Machine-learning estimates, not calculations

Calculations on cubic Ge (100) with a cubic ScAs (100) overlayer with estimated r2SCAN+rVV10 (remark: this method failed a lab check: work of separation) yield a W_sep of 1.4 J m-2.
Calculations on P63mc MoN(11-20) on P63/mmc Zr(0001) with estimated r2SCAN+rVV10 yield a W_sep of 4.7 J m-2.
Calculations on rock-salt NaH (100) with a cubic FeNi₃ (100) overlayer with estimated r2SCAN+rVV10 (remark: this method failed a lab check: work of separation) yield a W_sep of 1.4 J m-2.
With estimated r2SCAN+rVV10, we obtain for trigonal MgCl₂ (0001) with a trigonal Ta₂C (011̄1) overlayer (remark: this method failed a lab check: work of separation) a W_sep of 0.3 J m-2.